Learned estimates of DFT results for materials that may not exist (not simulated directly)

Compound	Space group	Method	Result
hexagonal molybdenum disulfide (0001)/boron phosphide (110) heterojunction	-	ML-r2SCAN+rVV10 with HSE06 band edges	conduction offset (film less substrate) -0.22 eV
tetragonal LaMgSbO	P4/nmm, no. 129	ML-r2SCAN meta-GGA	highest longitudinal phonon frequency at gamma 468 cm-1
triclinic CuTc2(NH3)4O8	P-1, no. 2	ML-r2SCAN+rVV10	magnetisation 0.025 T
ScPd2Au	C2/m	ML-r2SCAN meta-GGA	reflectance (450 nm) 52.7 %
orthorhombic HfAlZnGa3N6	Pmn21, no. 31	ML-r2SCAN meta-GGA	mean longitudinal polar phonon 83.8 meV
CaNi(SeO4)2	R-3	ML-r2SCAN+U	log moment slope with log volume -0.01
monoclinic LiSr4Pu3O12	C2/m, no. 12	ML-r2SCAN meta-GGA	distance to the next conduction band of its spin 0.03 eV
CdSrMo2O8	I-4m2	ML-r2SCAN meta-GGA	highest polar longitudinal frequency 955 cm-1
Mn2HSBr	I4mm	ML-HSE06 hybrid DFT	estimated least direct gap 3.48 eV
tetragonal Ba2ZnGa6IrPd6	P4mm, no. 99	ML-r2SCAN meta-GGA	transverse sound speed 1.71 km/s
orthorhombic MgAuO2	Cmmm, no. 65	ML-r2SCAN meta-GGA	vibrational free energy (50 K) 60.2 meV/atom
monoclinic Hf2Zr16W2N17	C2/m, no. 12	ML-r2SCAN meta-GGA	Debye temperature 584 K